These calculated values have been blurred a little, so none is exact

{"compound": "cubic AlAs", "system": "nearest-neighbour pair of Be substituting for Al and C substituting for As", "method": "approximate HSE06", "defect-pair binding energy for Be_Al(-1) + C_As(-1) → Be_Al–C_As(-2) [eV]": -1.3}
{"compound": "beta-Ga2O3", "system": "Ti atom occupying a Ga site paired with a Ga vacancy", "method": "approximate HSE06", "remark": "v_Ga can rearrange into a lower defect", "fixed-charge binding energy (q = -2) [eV]": 1.41}
{"compound": "crystalline InGaZnO4, with Ga and Zn ordered in rows", "system": "nearest-neighbor pair of a H atom at an interstitial site and a Sn atom occupying a Ga site", "method": "approximate HSE06", "binding energy (positive if they attract) (Sn_Ga(+1) + H_i(+1) → Sn_Ga–H_i(+2)) [eV]": -0.57}
{"compound": "zinc-blende SiGe", "space_group": "F-43m", "system": "Sn on Ge's site next to interstitial F, an ordered alloy", "method": "approximate HSE06", "remark": "Sn_Ge–F_i(0) may not be converged; Sn_Ge(0) can rearrange into a lower defect; F_i can rearrange into a lower defect", "neutral-state association energy [eV]": 0.01}
{"compound": "α-Al2O3", "system": "complex of Ca at an Al site and substitutional Zn on the Al sublattice", "method": "approximate HSE06", "binding energy for Ca_Al(0) + Zn_Al(0) → Ca_Al–Zn_Al(0) [eV]": 0.59}
{"compound": "monoclinic ZrO2", "space_group": "P21/c", "system": "Ta occupying one Zr site adjacent to one H atom in an interstitial position", "method": "approximate HSE06", "binding energy (positive if they attract) (Ta_Zr(+1) + H_i(-1) → Ta_Zr–H_i(0)) [eV]": 0.71}
{"compound": "silicon", "system": "C_Si-Sn_Si complex", "method": "approximate HSE06", "energy gain upon C_Si(0) + Sn_Si(0) → C_Si–Sn_Si(0) [eV]": -0.14}
{"compound": "hafnon (HfSiO4)", "system": "nearest-neighbor pair of Y on the Hf site and a La atom occupying a Hf site", "method": "approximate HSE06", "binding energy (positive if they attract) (La_Hf(+1) + Y_Hf(-1) → La_Hf–Y_Hf(0)) [eV]": 0.18}